* K2ReBr4F2 (space group C2/m): ML-HSE estimated direct gap Eg^dir 2.93 eV
* cubic ScCaPtAg (space group No. 216): ML-r²SCAN dip reflectivity R_dip 29.1 %
* hexagonal ZrV6Fe6 (space group No. 191): ML-r²SCAN Young's modulus 205 GPa
* hexagonal LaCo2Ga3 (space group No. 191): ML-r²SCAN smallest principal plasma frequency 1.80 eV